A fitted model's guesses for real and hypothetical materials (not simulated directly):

Q: What does ML-HSE06, on the structure from r2SCAN+U give for Mg2SiO4 (space group Pnma)?
A: The ion-clamped dielectric constant from the HSE06 hybrid functional is 2.69.

Q: What does ML-r2SCAN give for orthorhombic Pr$_{2}$GeO$_{5}$ (space group Cmcm)?
A: The r2SCAN electronic dielectric constant is 3.74.

Task: estimate the ML-r2SCAN and r2SCAN+rVV10 result for rhombohedral HgHfSe$_{2}$ (space group R-3m).
Answer: ion-clamped dielectric constant 10.0

Q: What does ML-r2SCAN give for cubic Ba$_{6}$ZrO$_{8}$ (space group Fm-3m)?
A: The ion-clamped dielectric constant is 3.68.

Task: estimate the ML-r2SCAN result for monoclinic Na$_{3}$CrO$_{4}$F (space group C2/c).
Answer: ion-clamped dielectric constant 2.55

Task: estimate the ML-r2SCAN result for monoclinic BiB$_{15}$S$_{16}$ (space group Cm).
Answer: r2SCAN electronic dielectric constant 6.81

Task: estimate the ML-r2SCAN result for triclinic Y$_{3}$CoO$_{6}$ (space group P-1).
Answer: ion-clamped dielectric constant 4.80

Task: estimate the ML-r2SCAN and r2SCAN+rVV10 result for tetragonal cadmium gallium selenide (space group I-4).
Answer: ion-clamped dielectric constant 6.59

Task: estimate the ML-r2SCAN and HSE06 result for rhombohedral KAl$_{2}$CrTe$_{5}$ (space group R-3m).
Answer: ion-clamped dielectric constant 7.47

Task: estimate the ML-HSE06, on the structure from r2SCAN result for tetragonal AlHfNbO$_{6}$ (space group P4$_{2}$nm).
Answer: ion-clamped dielectric constant from the HSE06 hybrid functional 4.44

Task: estimate the ML-HSE06 result for trigonal GeVSbO$_{6}$ (space group P-31c).
Answer: ion-clamped dielectric constant 4.30

Task: estimate the ML-r2SCAN result for monoclinic FrKTe$_{4}$O$_{9}$ (space group C2/c).
Answer: ion-clamped dielectric constant 3.62

Task: estimate the ML-r2SCAN+U and HSE06 result for monoclinic BaMnN$_{2}$ (space group P2$_{1}$/c).
Answer: ion-clamped dielectric constant 10.1

Task: estimate the ML-r2SCAN result for tetragonal Sr$_{4}$SF$_{6}$ (space group P4$_{2}$/nmc).
Answer: r2SCAN electronic dielectric constant 2.64

Task: estimate the ML-HSE06 result for monoclinic Ca$_{2}$ZnNiSi$_{4}$O$_{12}$ (space group C2).
Answer: ion-clamped dielectric constant 2.95

Task: estimate the ML-r2SCAN result for monoclinic ScMoN$_{3}$ (space group C2/c).
Answer: r2SCAN electronic dielectric constant 8.3

Q: What does ML-r2SCANh give for triclinic Rb$_{2}$SeS$_{4}$ (space group P-1)?
A: The ion-clamped dielectric constant is 3.83.

Q: What does ML-r2SCAN give for hexagonal CsCr$_{3}$S$_{3}$ (space group P6$_{3}$/m)?
A: The r2SCAN electronic dielectric constant is 6.43.

Q: What does ML-HSE06 give for rhombohedral Ba$_{7}$Sr$_{6}$LiNbO$_{16}$ (space group R-3c)?
A: The ion-clamped dielectric constant is 3.60.

Task: estimate the ML-HSE06 result for tetragonal potassium tetraperoxotantalate (space group I-42m).
Answer: ion-clamped dielectric constant 2.52

Task: estimate the ML-r2SCAN+U result for triclinic C$_{13}$H$_{14}$N$_{6}$O$_{2}$ (space group P-1).
Answer: ion-clamped dielectric constant 2.99

Q: What does ML-r2SCAN give for hexagonal ordered Ca$_{1.5}$Sr$_{1.5}$BiN (space group P6$_{3}$/mmc)?
A: The r2SCAN electronic dielectric constant is 9.1.

Q: What does ML-HSE06 give for triclinic SrAg$_{2}$F$_{6}$ (space group P-1)?
A: The ion-clamped dielectric constant is 2.83.

Q: What does ML-r2SCAN and r2SCAN+rVV10 give for LiGeSe2 (space group C2/m)?
A: The ion-clamped dielectric constant is 6.95.

Task: estimate the ML-r2SCAN+U and HSE06 result for monoclinic CuMn$_{2}$AlO$_{6}$ (space group P2$_{1}$).
Answer: ion-clamped dielectric constant 5.91

Q: What does ML-r2SCANh give for monoclinic cadmium tellurate (space group C2/m)?
A: The ion-clamped dielectric constant is 3.58.

Q: What does ML-r2SCAN give for triclinic KGaH$_{3}$ (space group P-1)?
A: The r2SCAN electronic dielectric constant is 3.00.

Task: estimate the ML-HSE06 result for triclinic MgSe$_{2}$O$_{7}$ (space group P-1).
Answer: ion-clamped dielectric constant 2.50

Q: What does ML-HSE06 give for C4H8AgNO2S (space group P212121)?
A: The ion-clamped dielectric constant is 2.90.

Task: estimate the ML-r2SCAN and HSE06 result for monoclinic V$_{3}$O$_{7}$(OH) (space group P2$_{1}$/m).
Answer: ion-clamped dielectric constant 4.40

Task: estimate the ML-r2SCAN result for monoclinic KMnC$_{2}$O$_{4}$ (space group P2$_{1}$/c).
Answer: r2SCAN electronic dielectric constant 2.76

Q: What does ML-r2SCAN and r2SCAN+rVV10 give for cubic ordered AlSb$_{0.25}$As$_{0.75}$ (space group P-43m)?
A: The ion-clamped dielectric constant is 8.9.